Estimated by a model fitted to DFT

film of hexagonal Ti<sub>2</sub>GaC (0001) on orthorhombic Cu<sub>3</sub>Sn (100) by ML-r2SCAN+rVV10 -> ideal work of separation (W<sub>sep</sub>) 3.7 J/m²
film of hexagonal Nb<sub>3</sub>Se<sub>4</sub> (10-10) on orthorhombic LaRh (010) by ML-r2SCAN+rVV10 -> ideal work of separation (W<sub>sep</sub>) 1.3 J/m²